Calculated results with some random noise added

| Crystal | Space group | System | Functional | Remark | Result |
|---|---|---|---|---|---|
| silicon | - | nearest-neighbour pair of an interstitial Co atom and C at a site normally held by Si | approximate HSE06 | - | thermodynamic +1/0 level above the valence band 0.3 eV |
| monoclinic ZrO2 | - | H_i defect paired with a single Zr vacancy at nearest-neighbour distance | approximate HSE06 | the host may rearrange around v_Zr–H_i(+1); the host may rearrange around v_Zr–H_i(0) | +1/0 level relative to the VBM 1.79 eV |
| monoclinic HfO2 | - | nearest-neighbor pair of Mg on the Hf site and substitutional In on the Hf sublattice | approximate HSE06 | the host may rearrange around In_Hf–Mg_Hf(+1); the host may rearrange around In_Hf–Mg_Hf(0) | ε(+1/0) above the valence band maximum 0.85 eV |
| h-BN | P63/mmc | C in place of one N atom | approximate HSE06 | - | ε(0/-1) referenced to the valence band edge 2.64 eV |